Learned estimates of DFT results for possibly hypothetical materials

Task: estimate the ML-r²SCAN with HSE06 band edges result for interstitial O in BaLa2O4 (space group Pnma) (remark: further charges may be stable).
Answer: transition level ε(0/-) measured from the VBM 1.91 eV